Estimates from a network trained on simulations for real and hypothetical materials (not first-principles results)

Within ML-r²SCAN with HSE06 band edges, Ti3Sb/AlGaN2(0001) (remark: this method failed a lab check) is found to have a Schottky barrier height for electrons of 0.87 eV.

Within ML-r2SCAN meta-GGA, ScFeBi [P4/nmm] is found to have a K0 of 72 GPa.

Substitutional La on the Mg site in hexagonal Mg6GaN5 [P63/mcm, no. 193] was studied in ML-HSE06 hybrid DFT (remark: further charges may be stable), where its trap level Et − Ev (+/0) equals 2.13 eV.

Within ML-r²SCAN+rVV10 with HSE06 band edges, Ge2As2Te5(0001) on top of HfSe3(001) is found to have a valence band lineup (film measured from the substrate) of 0.63 eV.

tetragonal KCaScF6 [P42nm, no. 102] was studied in ML-r2SCAN meta-GGA, where its conduction-band effective mass equals 11.6 mₑ.

Within ML-r²SCAN+rVV10, cubic MnCoSb [F-43m, no. 216] is found to have a formation energy of -0.14 eV atom⁻¹.

Ac2PuCoAg2O10 [P-1] was studied in ML-r²SCAN and r²SCAN+rVV10, where its electronic dielectric constant equals 6.61.

Within ML-r²SCAN+rVV10 with HSE06 band edges, CsCl(110) on top of B4C(010) is found to have a valence band lineup (film measured from the substrate) of -2.49 eV.

Within an ML model of a dielectric-dependent hybrid + SOC, the β-(InxGa1−x)2O3 (x = 0.125)/β-AlxIn1−xGaO3 (x = 0.5) heterojunction, (010) orientation, at the in-plane lattice constant of β-Al0.5Ga1.5O3 (remark: this method failed a lab check) is found to have a conduction band lineup (second layer measured from the first layer) of 0.10 eV.

cubic CdS(111)A with a Co2FeAl(111) overlayer was studied in ML-r²SCAN+rVV10 with HSE06 band edges (remark: this method failed a lab check), where its Schottky barrier height for electrons equals 0.23 eV.

Within ML-r2SCAN meta-GGA, amorphous SiO2/HfO2 with an oxide layer of 50% Tb and 50% W (remark: a learned potential made the glass; this method failed a lab check; the HfO2 is largely crystalline) is found to have a Vth change of -0.229 V.

Within ML-r²SCAN and r²SCAN+rVV10, tetragonal Mg5Se3S2 [I4/mmm, no. 139] is found to have a static dielectric constant of 16.2.

Within ML-HSE06 + SOC, the InAs/InxGa1−xAs (x = 0.625) heterojunction, (110) orientation, at the in-plane lattice constant of InAs (remark: this method failed a lab check) is found to have a valence band lineup (first layer measured from the second layer) of -0.10 eV.

Within ML-r2SCAN meta-GGA, LaCu2/AlP(001) is found to have a γ_int of -0.64 J/m^2.

Within an ML model of a learned potential, amorphous Si57Ta38Y5 oxide is found to have a ρ of 4.18 g/cm3.

Within ML-r²SCAN+rVV10, rhombohedral MnCr3O8 [R-3m, no. 166] is found to have a formation energy of -2.05 eV atom⁻¹.

P on S's site in Cd12Se8S3O [Immm] was studied in ML-r²SCAN+rVV10 with HSE06 band edges (remark: further charges may be stable), where its trap level Et − Ev (0/-) equals 0.31 eV.

rhombohedral Mg3In5 [R-3m, no. 166] was studied in ML-r2SCAN meta-GGA, where its predicted band gap Eg equals 0.00 eV.

Within ML-r²SCAN+rVV10, trigonal HgInTeI [P3m1, no. 156] is found to have a conduction-band effective mass of 0.150 mₑ.

Se and Tl on each other's sites in TlSe [Fm-3m] (charge: 0) was studied in ML-r2SCAN meta-GGA, where its E_f (close antisite pair) equals 1.94 eV.

Sr12Na5N2 [C2/m] was studied in ML-r²SCAN+rVV10, where its predicted band gap Eg equals 0.00 eV.

monoclinic Sr4Cd4Bi3PH4 [Cm, no. 8] was studied in ML-r²SCAN+rVV10, where its predicted band gap Eg equals 0.83 eV.

C2H6ONTa [P21/m] was studied in ML-HSE06 hybrid DFT, where its predicted band gap Eg equals 4.39 eV.

Within ML-r²SCAN+D3, a-Ge33As18Se41Te8 (remark: a learned potential made the glass) is found to have a formation energy of -0.06 eV atom⁻¹.

Within ML-r2SCAN meta-GGA, orthorhombic Ti6SnC4 [Cmcm, no. 63] is found to have a shear modulus of elasticity of 128 GPa.

amorphous Mg76B24 was studied in ML-r2SCAN meta-GGA (remark: a learned potential made the glass), where its formation energy equals 0.05 eV atom⁻¹.

Within ML-r²SCAN with HSE06 band edges, HfPd3/GaN(10-10) (remark: this method failed a lab check) is found to have a Schottky barrier height for electrons of 0.94 eV.

La5AlHg3 [P-6m2] was studied in ML-r2SCAN meta-GGA, where its plasma energy equals 1.97 eV.

Within ML-r2SCAN meta-GGA, the a-ZrO2–crystalline Mg3TaN4 interface (remark: a learned potential made the glass; this method failed a lab check) is found to have an EWF of 3.87 eV.

a-Ge33S34Te33 was studied in ML-r²SCAN+rVV10 (remark: a learned potential made the glass), where its ρ equals 4.19 g/cm3.

Within ML-r2SCAN meta-GGA, Cs4Hf3Mg2Ni6Se16 [P213] is found to have a formation energy of -1.11 eV atom⁻¹.

Within ML-r2SCAN meta-GGA, monoclinic Zn3Pd4Al2 [C2/m, no. 12] is found to have a plasma energy of 6.85 eV.